Estimates, from a fitted model

Columns: ML-estimated bulk modulus K [GPa]; ML-estimated Debye temperature θ_D [K]
TlBr3, 13, 100
O4SeZn2, 53, 310
Ca3Mg6Al6CrP14, 69, 420
SSb, 27, 200
TmCo4Au, 150, 300
Bi4GaO11Pb2Sc, 66, 260
CuPrSi2, 100, 430
V0.97In0.4Sb1.6, 79, 240
As3Ga5, 58, 290
Cu1.8O0.05S0.95, 80, 250
Eu0.64Sr0.36O, 100, 360
BaH7KNi2, 30, 300
Al2S4Sn, 30, 290
lithium pyroarsenate, 52, 480
AlCsF7Rb3, 32, 240
Cr1.9Mn0.1N, 250, 640
indium oxychloride, 37, 240
Cl7Cu2Ho2, 25, 190
O13Rb2Zr6, 130, 460
Fe2Ge, 150, 360
BaGe3O9Pb, 90, 350
CaK6O15P2Pd3, 51, 330
LaP12Rh4, 160, 510
Ba0.42Co4Sb6.71In5.29, 77, 250